Calculated results with some random noise added

Crystal; Symmetry; System; Method; Remark; Result
ordered Hf0.5Zr0.5O2; Pc; Sr_Hf–Ta_Hf center, compositionally ordered alloy; approximate HSE06 hybrid DFT; "some electrons of Sr_Hf–Ta_Hf(-5) may be the host's own; Sr_Hf–Ta_Hf(-5) may not be converged; Sr_Hf–Ta_Hf(-6) can rearrange into a lower defect; some electrons of Sr_Hf–Ta_Hf(-6) may be the host's own; Sr_Hf–Ta_Hf(-6) may not be converged"; E(5-/6-) - E_VBM 5.52 eV
wurtzite GaN; P63mc; Mn on Ga's site; approximate HSE06 hybrid DFT; -; E(2+/+) - E_VBM 0.01 eV
monoclinic HfO2; P21/c; Sc on Hf's site next to interstitial F; approximate HSE06 hybrid DFT; "Sc_Hf–F_i(0) can rearrange into a lower defect; the host may rearrange around Sc_Hf–F_i(0); the host may rearrange around Sc_Hf–F_i(-1); Sc_Hf–F_i can rearrange into a lower defect"; E(0/-) - E_VBM 1.6 eV